The following values are all machine-learning estimates of the named functional's results, rather than calculations or measurements. Some random noise has been added.

In the case of a vacancy of O next to Ca on Ge's site in rutile GeO2 (P42/mnm), the binding energy Eb for neutral pair from neutral constituents (> 0 is attractive) from ML-HSE06 is 4.6 eV.
If you need the E$_{b}$ for neutral pair from neutral constituents (positive means attraction) for Bi at the O position complexed with Cl at the O position (Bi$_{O}$–Cl$_{O}$) in tetragonal germanium(IV) oxide, ML-HSE06 gives 1.28 eV.
The ML-HSE06 value of the pairing energy (neutral defects, positive = bound) for the Zn-Ru pair (Zn_{La}–Ru_{i}) in hexagonal La2O3 (P-3m1) is 4.8 eV.
Based on ML-HSE06, the binding energy E_b (neutral defects, energy cost of separating the pair) for Ba on Zn's site next to Fe on Zn's site in zinc-blende ZnS (F-43m) is estimated at 1.1 eV.
Note on As on O's site next to interstitial Cr in cubic Sc2O3 (Ia-3): binding energy (positive if they attract) (between neutral defects) with ML-HSE06 is 3.50 eV.
Evaluating the pair binding energy (neutral defects, isolated defects minus complex) for a pair made of a cobalt atom occupying a germanium lattice site and cobalt at an interstitial site in tetragonal germania with ML-HSE06 gives about 3.8 eV.
[ML-HSE06] The binding energy (positive if they attract) (between neutral defects) for the silver-fluorine pair (Ag_{i}–F_{i}) in rhombohedral perovskite lanthanum aluminium oxide is 3.6 eV.
With ML-HSE06, the binding energy (positive if they attract) (between neutral defects) for interstitial Mn next to interstitial S in wurtzite AlN (P63mc) is 3.4 eV.
The pair binding energy for neutral defects (energy cost of separating the pair) obtained with ML-HSE06 for Y_Si-Sb_O in alpha-quartz SiO2 is 3.75 eV.
Using ML-HSE06, we find that the binding energy (positive if they attract) (between neutral defects) for a nearest-neighbor Ta_Al–Cl_N pair in wurtzite AlN is about -0.1 eV.
We consider a vacancy of O next to Bi on O's site in Si2N2O (Cmc21), for which the ML-HSE06 binding energy (positive if they attract) (between neutral defects) is 2.6 eV.
Based on ML-HSE06, the E_b (energy released on pairing) for neutral defects for a nearest-neighbor Cl_O–Ti_La pair in rhombohedral LaAlO3 (R-3c, rhombohedral) is estimated at about 2.07 eV.
For Li on Zn's site next to interstitial Ta in ZnTe (F-43m), the ML-HSE06 Eb for neutral defects (energy cost of separating the pair) is 2.61 eV.
What does ML-HSE06 give for the binding energy (neutral pair from neutral constituents, positive = bound) of the Sb-F pair (Sb_S–F_S) in zinc blende ZnS? 2.4 eV.
